{"compound": "Cs2FeSbO6", "space_group": "P21/c", "method": "ML-r²SCAN+U", "volume [Å³ per atom]": 17.5}